Machine-learning estimates, not calculations

1. Ti(0001)/In2O3(01−12) (corundum type): estimated r2SCAN+rVV10 (remark: this method failed a lab check: a work of adhesion's change between two substrates) work of separation 4.98 J/m²
2. Zr3Te(100)/ZrSiS(001) interface: estimated r2SCAN+rVV10 work of separation 1.76 J/m²
3. P63/mcm Zr5Si3(10-10) on Pm-3m RbHgF3(110): estimated r2SCAN+rVV10 (remark: this method failed a lab check: work of separation) work of separation 4.34 J/m²
4. CoPt(101)/NiSi2(111) interface: estimated r2SCAN+rVV10 work of separation 3.39 J/m²